# ML estimates for real and hypothetical materials

Crystal & Theory & Spacing [Å] \\
\hline
β-silicon nitride-type Si3N4(0001)/TiN(001) interface & ML-r²SCAN+rVV10 & 2.00 \\
PtSi(210)/Os(0001) interface & ML-r²SCAN+rVV10 & 1.89 \\